Q: What does ML-r2SCAN meta-GGA give for orthorhombic Ni3RhSi2 (space group No. 26)?
A: The shear modulus is 76 GPa.

Task: estimate the ML-r2SCAN+rVV10 result for amorphous Si74Ba16Zr10 oxide (remark: a learned potential made the glass).
Answer: formation energy -3.12 eV/atom